Properties predicted by machine learning for materials that may not exist

Calculations on Sr4Sb2BrCl (#10) with ML-r2SCAN+rVV10 yield a me* of 0.40 m₀.